Estimates, from a fitted model

Each compound, then its ML-estimated Poisson's ratio
Ti₂Na: 0.28
TaScCN [Fm3̄m]: 0.20
Al₄CaSrO₈: 0.27
IrTi₂S: 0.30
CsI2ClO11: 0.27
MgSb: 0.27
HgSi₁.₈Ge₀.₂: 0.31
Cd₂Ca: 0.27